These calculated values have been blurred a little, so none is exact.

In the case of the P impurity occupying Si site 1 in atomic plane 1 of an amorphous Ti0.50(Si,Ge)0.50 contact to Si0.5Ge0.5 (sample 4, neighbouring atoms: 2 Ti, 1 Ge and 3 Si), the change in electron Schottky barrier height from approximate r2SCAN (VASP, relaxed) is -0.19 eV.
For the phosphorus dopant replacing germanium at site 4 of atomic plane 4 (coordinated by 1 Ge and 3 Si) at the interface between Si0.5Ge0.5 and amorphous Ti0.33(Si,Ge)0.67, sample 2, the approximate r2SCAN (VASP, relaxed, force limit: 0.01) change in electron Schottky barrier height is about -0.9 eV.
Modelling antimony incorporated interstitially in an amorphous Ti0.50Si0.50 film contacting Si (site 1 of sample 23, with 4 titanium and 5 silicon neighbors) with approximate r2SCAN (VASP, relaxed, k points: 4, spin orbit: False), one finds that the change in electron Schottky barrier height is about -0.08 eV.
For the change in electron Schottky barrier height of C for Si in plane 4 (site 1, with 2 Ge and 2 Si as neighbours) at a contact of amorphous Ti0.62(Si,Ge)0.38 on Si0.5Ge0.5, sample 1, approximate r2SCAN (Ansatz, on VASP's structure) yields about 0.06 eV.
The predicted change in electron Schottky barrier height for Al for Si in plane 3 (site 1, with 4 Si as neighbours) at a contact of amorphous Mo0.33Si0.67 on Si, sample 1, using approximate r2SCAN (VASP, relaxed), is about 0.4 eV.
Result for silicon contacted by amorphous Pt0.50Si0.50 (sample 2) with P in place of Si at site 4 of plane 2 (4 neighboring Si atoms), approximate HSE06 + SOC level, change in electron Schottky barrier height: -0.3 eV.
What does approximate r2SCAN (VASP, relaxed, k points: 4, spin orbit: False) give for the change in electron Schottky barrier height of silicon contacted by amorphous Ti0.50Si0.50 (sample 3) with In in place of Si at site 1 of plane 3 (4 neighboring Si atoms)? about 0.4 eV.
Entry for Sb for Si in plane 3 (site 1, with 1 Ge and 3 Si as neighbours) at a contact of amorphous Ti0.33(Si,Ge)0.67 on Si0.5Ge0.5, sample 3: approximate r2SCAN (VASP, relaxed) change in electron Schottky barrier height = about -0.72 eV.
Question: For In-doped a-Ti0.50Si0.50/Si contact sample 3 (dopant on Si site 1, layer 1, coordination: 4 Ti + 3 Si), what is the change in electron Schottky barrier height in approximate r2SCAN (VASP, relaxed, spin orbit: False)? Answer: about 0.07 eV.
Checked the approximate r2SCAN (VASP, relaxed) change in electron Schottky barrier height for arsenic replacing silicon at site 2 (surrounded by 2 Ge and 2 Si) in atomic layer 4 of sample 1 of an amorphous Ti0.62(Si,Ge)0.38 contact on Si0.5Ge0.5 and got about -0.9 eV.
Method: approximate r2SCAN (VASP, relaxed); property: change in electron Schottky barrier height; structure: B for Ge in plane 1 (site 3, with 1 Ti, 2 Ge and 1 Si as neighbours) at a contact of amorphous Ti0.33(Si,Ge)0.67 on Si0.5Ge0.5, sample 2; value: about -0.2 eV.
Method: approximate r2SCAN (VASP, relaxed); property: change in electron Schottky barrier height; structure: silicon contacted by amorphous Zr0.50Si0.50 (sample 1) with In in place of Si at site 3 of plane 2 (4 neighboring Si atoms); value: 0.2 eV.
[approximate HSE06 + SOC] The change in electron Schottky barrier height for sample 6 of the Si/amorphous Ti0.50Si0.50 junction with Si replaced by As at site 1 of the film (neighbour shell of 2 Ti and 4 Si) is -0.18 eV.
The approximate r2SCAN (VASP, relaxed) data give the change in electron Schottky barrier height for Sn-doped a-Ti0.50Si0.50/Si contact sample 16 (dopant on Si site 4, layer 2, coordination: 3 Ti + 3 Si) as about -0.01 eV.
As for boron substituted for germanium on the film side of the interface between amorphous Ti0.50(Si,Ge)0.50 and the Si0.5Ge0.5 substrate (sample 13, site 1, surrounded by 5 Ti and 1 Ge), the change in electron Schottky barrier height with approximate r2SCAN (VASP, relaxed, k points: 4) comes out at about 0.2 eV.
